Neural-network predictions for possibly hypothetical materials (not simulated directly).

1. Mg9Zn5Cd6S20 [#164]: ML-r²SCAN shear modulus 30.8 GPa
2. La4Mn2Cu3Si6 [#12]: ML-r²SCAN shear modulus 60 GPa